Estimates, from a fitted model

For each compound: ML-estimated lattice constant a [Å]; ML-estimated bulk modulus B [GPa]; ML-estimated modulus of rigidity [gigapascals]; ML-estimated enthalpy of formation [eV/atom]
Zn4N5 (I4/m) = 9.2 120 56 0.11
KNaLi2Br6 (Fm-3m) = 9.6 15.5 6.7 -1.57
LiNdCuH2O2 (I4/mmm) = 3.80 77 49 -1.69
Rb3YbGe2O7 (P63/mcm) = 8.1 65 31 -2.42
Zn0.8Mn0.2Se (F-43m) = 5.82 61 24 -0.86
AgCo3S4O12 (Im-3) = 9.2 59 28 -1.29
Y3CaGaS7 (P63) = 9.9 70 33 -2.07
Cs3DyF6 (I4/mmm) = 8.5 27.2 11 -3.51
LiBa0.99Eu0.01H3 (Pm-3m) = 4.03 36.5 35 -0.60
F6Na2Re (P-3m1) = 5.49 37.1 17 -2.65
OsB1.9C0.1 (P6/mmm) = 3.20 348 170 -0.19
Nd1.95Sm0.05Zn17 (R-3m) = 9.3 84 56 -0.28
Gd0.2Eu0.8MnSbO (P4/nmm) = 4.17 56 30 -1.76
Cs2Ba2NiSe2O2 (I4/mmm) = 5.79 30.3 14 -1.84
Au0.52Pd0.48 (Fm-3m) = 3.74 178 41 -0.10
K2TeC2 (I4/mmm) = 5.80 22.5 12 -0.29
C3O0.04N3.96 (R-3m) = 10.3 18.6 8 0.46
MnAl4Sb4S (R3m) = 6.02 52 25 -0.41
Hf0.0004Ti0.0096SiIr (R3m) = 5.64 232 90 -0.68
ZrRhBi (F-43m) = 6.31 129 58 -0.83
Ba0.31Sr0.69Si0.4Zr0.6O3 (Pm-3m) = 5.33 159 90 -3.56
CeAl4P2Ir (P4/mmm) = 4.22 107 61 -0.89
MnPtO (F-43m) = 4.16 179 52 -1.31
Ni2AlAs3O12 (P63/m) = 7.6 74 39 -1.66
NdSAs2 (P4/nmm) = 4.35 80 45 -1.30
La3CuBi5 (P63/mcm) = 8.4 61 24 -0.81
Mn1.5Ni1.5In0.91C (Pm-3m) = 3.78 127 65 -0.12
Ta0.9Nb0.1N0.927 (P-6m2) = 3.41 356 250 -1.25
Se10NiSb5 (I4/mcm) = 6.4 34.2 16 -0.25
PrTeCl (P4/nmm) = 4.47 59 29 -2.12
PtAs0.97P0.03Ge (P213) = 5.75 164 72 -0.47
Ba2LiO6Sb (Fm-3m) = 8.0 93 46 -2.43